Machine-learning estimates, not calculations

compound & functional & remark & work of separation [J/m²] \\
\hline
Ni(111) bonded to zircon-type YVO$_4$(110) & ML-r2SCAN+rVV10 & this method failed a lab check: a work of adhesion's change between two substrates & 1.16 \\
TiAl(001) covered by Sc$_3$InN(110) & ML-r2SCAN+rVV10 & - & 2.17 \\
Li$_2$ZrF$_6$(10$\bar{1}$1) covered by Au(111) & ML-r2SCAN+rVV10 & this method failed a lab check: work of separation & 0.26 \\
SrNbO$_3$(100) covered by Zr$_5$Ge$_3$(10$\bar{1}$0) & ML-r2SCAN+rVV10 & - & 2.56 \\